Machine-learning estimates, not calculations

Calculations on Ca_i [+2] in 4H-SiC with estimated r2SCAN yield an activation energy for migration of 2.38 eV. With ML-estimated HSE06, we obtain for Zr on the Hf sublattice directly beside a single Cr interstitial in polar orthorhombic HfO2 an energy lowering upon pairing, Zr_Hf(0) + Cr_i(-2) → Zr_Hf–Cr_i(-2) of 0.25 eV.